Estimated by a model fitted to DFT

monoclinic indium gallium zinc oxide (InGaZnO4) (P2/m), Si on the Ga site complexed with Sc on the Ga site, alloy with ordered site occupancy | surrogate DFT-HSE06 | binding energy (positive if they attract) (Sc_Ga(0) + Si_Ga(+1) → Sc_Ga–Si_Ga(+1)) 0.13 eV
monoclinic hafnium zirconium oxide (HfZrO4) (Pc), Fe interstitial defect complexed with Ti on the Hf site, alloy with ordered site occupancy | ML-DFT-HSE06 (remark: shallow levels aren't counted) | transition level above valence band (-2/-4) 5.55 eV
Ge (Fd-3m), Ni migration by the vacancy mechanism, diamond-cubic, on Ge's site, paired with a vacancy of Ge, charge 0 | surrogate DFT-r2SCAN | migration barrier 1.05 eV
zircon-type ZrSiO4, vanadium interstitial defect complexed with In on the Si site | ML-DFT-HSE06 | binding energy (positive if they attract) (Fermi level at the valence band's top) 0.7 eV
wurtzite AlN, Si on the Al site complexed with As on the Al site | surrogate DFT-HSE06 | binding energy (positive if they attract) (As_Al(-2) + Si_Al(+1) + e⁻ → As_Al–Si_Al(-2)) 1.39 eV
baddeleyite-type HfO2, Na interstitial defect complexed with N on the O site | surrogate DFT-HSE06 | binding energy (positive if they attract) (N_O(+5) + Na_i(+1) → N_O–Na_i(+6)) -0.49 eV
wurtzite ZnO (P63mc), interstitial Mn next to interstitial Ni | surrogate DFT-HSE06 | binding energy (positive if they attract) (Mn_i(+2) + Ni_i(+1) → Mn_i–Ni_i(+3)) -0.66 eV
zinc-blende SiGe, P on the Si site complexed with C on the Ge site, alloy with ordered site occupancy | estimated DFT-HSE06 | binding energy (positive if they attract) (Fermi level at the valence band's top) -0.37 eV